Machine-learning estimates, not calculations

When Sn on Hf's site next to interstitial H in monoclinic HfO2 (P21/c) is calculated with ML-predicted HSE06 hybrid DFT, the binding energy (positive if they attract) (Sn_Hf(-2) + H_i(-1) → Sn_Hf–H_i(-3)) is -0.14 eV.